Hf3TiNb4V4 [P42/mmc]; ML-r2SCAN meta-GGA; plasma frequency ωp: 2.4 eV